Neural-network predictions for possibly hypothetical materials (not calculations):

crystal  theory  remark  n-type Schottky barrier [eV]
film of cubic Ca(100) on stannite-type Ag2ZnSnS4(001)  ML-r2SCAN+rVV10 with HSE06 band edges  this method failed a lab check  0.15
film of Cu3Au-type NbIr3(110) on tetragonal Sr4P2O(110)  ML-r2SCAN+rVV10 with HSE06 band edges  this method failed a lab check  0.46
film of face-centered cubic Ag(110) on orthorhombic V2MoO8(100)  ML-r2SCAN+rVV10 with HSE06 band edges  this method failed a lab check  0.08
film of tetragonal V3B2(100) on orthorhombic Ba3P4(010)  ML-r2SCAN+rVV10 with HSE06 band edges  this method failed a lab check  0.29
film of tetragonal Mo5Ge3(110) on quartz-type AlAsO4(10-12), lattice match 2  ML-r2SCAN+rVV10 with HSE06 band edges  this method failed a lab check  1.42
I4/mcm W5Si3(110) on P3221 SiO2(10-10)  ML-r2SCAN+rVV10 with HSE06 band edges  this method failed a lab check  3.52
film of tetragonal Zr2Ni(110) on tetragonal La2Pd2O5(110)  ML-r2SCAN+rVV10 with HSE06 band edges  this method failed a lab check  0.67
film of orthorhombic Cu2SnTe3(121) on t-ZrO2(100)  ML-r2SCAN+rVV10 with HSE06 band edges  this method failed a lab check  1.90
P63/mmc Pt2B(0001) on Ia-3 In2O3(100)  ML-r2SCAN+rVV10 with HSE06 band edges  this method failed a lab check  0.09
Fm-3m CoSi2(111) on Cmc21 SrBi2Ta2O9(100)  ML-r2SCAN+rVV10 with HSE06 band edges  this method failed a lab check  0.70
film of body-centered cubic Nb(110) on cubic SiC2N4(110)  ML-r2SCAN+rVV10 with HSE06 band edges  this method failed a lab check  2.76
film of face-centered cubic Pb(110) on InSe(0001) [P63/mmc]  ML-r2SCAN+rVV10 with HSE06 band edges  this method failed a lab check  -0.31